# ML estimates for possibly hypothetical materials

formula & space group & functional & unscreened plasma energy (minimum over polarisation directions) [eV] \\
\hline
ScHf3Ru4 & Pmmm & ML-DFT (r2SCAN) & 4.9 \\